Approximate values from a learned model for materials that may not exist:

RuAl/BAs(110) contact by ML-DFT (r2SCAN) => γ_int 1.3 J m-2
Hf2Pd2AlSb (I-42d), O on Sb's site by ML-r2SCAN with HSE06 band edges (remark: further charges may be stable) => trap level Et − Ev (−/0) 0.3 eV
Ti4O5N2 (P1) by ML-DFT (r2SCAN) => CBM effective mass 1.9 mₑ
melt-quenched amorphous Si0.73Zr0.27O1.61N0.26 by ML-r2SCAN+rVV10 (remark: a learned potential made the glass) => Young's modulus 90 GPa
amorphous SiO2/HfO2 with an oxide layer of 50% Ac and 50% Pm by ML-DFT (r2SCAN) (remark: a learned potential made the glass; this method failed a lab check; the HfO2 is largely crystalline) => threshold voltage shift ΔVth -0.58 V
cubic NaBaAlWO6 (F-43m, no. 216) by ML-hybrid DFT (HSE06) => ε∞ 4.1
triclinic Y7HfW4N16 (P-1, no. 2), (021) surface plane by ML-DFT (r2SCAN) => surface energy 1.3 J m-2
rhombohedral CaRh2PdGa4 (R-3m, no. 166) by ML-DFT (r2SCAN) => plasma energy 4.6 eV
trigonal Si6TcPt2W7 (P3, no. 143) by ML-DFT (r2SCAN) => bulk modulus K 256 GPa
melt-quenched amorphous Ta2O5-ZrO2-Bi2O3 (molar ratio 44:40:16) by ML-r2SCAN+rVV10 (remark: a learned potential made the glass) => density ρ 7.5 g/cm^3
tetragonal CuAlGeSe4 (I-4, no. 82) by ML-B3LYP => predicted bandgap 2.2 eV
Ba0.5Pb0.5SnO3/AgTaO3 on KTaO3(001) by an ML model of a dielectric-dependent hybrid + SOC (remark: this method failed a lab check) => VBM of the first layer relative to the second layer -0.3 eV
hexagonal Sm(0001) on a cubic PbTe(110) substrate, fit 2 by ML-r2SCAN+rVV10 (remark: this method failed a lab check) => work of separation 1.9 J m-2
orthorhombic Ni2BaSb (Pmmn, no. 59), (001) surface plane by ML-DFT (PBEsol) => E_vac − EF 1.8 eV
monoclinic Ba3RhAu (P2_1/m, no. 11), V_{Au}^0, Au-rich conditions by ML-DFT (r2SCAN) => formation enthalpy 1.6 eV
monoclinic C6H2O2F4 (P2_1/c, no. 14) by ML-r2SCAN+rVV10 => CBM effective mass 4 mₑ
trigonal La3Lu3ZrSn3Ge2O24 (P-31c, no. 163) by ML-DFT (r2SCAN) => static k value 17
TiTa3O6 (R-3), (10-11) surface by ML-DFT (r2SCAN) => ionization potential (IP) 4.5 eV
amorphous SiO2/HfO2 interface modified by an oxide layer of 50 at.% Po and 50 at.% Y on a cation basis by ML-DFT (r2SCAN) (remark: a learned potential made the glass; this method failed a lab check; the HfO2 is largely crystalline) => threshold voltage shift ΔVth -0.74 V
orthorhombic BiSnSe2Br (Pnma, no. 62) by ML-r2SCAN+rVV10 => modulus of rigidity (G) 13 GPa
LaMn3V4O12 (Im-3) by ML-r2SCAN+U => bulk modulus K 212 GPa
monoclinic Ca5Ga (Pm, no. 6) by ML-DFT (r2SCAN) => plasma energy 2.1 eV
cubic Bi3Co3O11 (Pn-3, no. 201), (110) surface plane by ML-DFT (r2SCAN) => surface energy 1.0 J m-2
tetragonal TiSb2(101)/cubic SrTe(100) stack by ML-r2SCAN+rVV10 with HSE06 band edges (remark: this method failed a lab check) => Ec − EF at the interface 1.0 eV